Surrogate-model predictions

formula & system & theory & energy gain upon Nb_Ga(+2) + Se_O(0) → Nb_Ga–Se_O(+2) [eV] \\
\hline
β-Ga2O3 & nearest-neighbor pair of substitutional Se on the O sublattice and Nb at a Ga site & surrogate HSE06 & -0.11 \\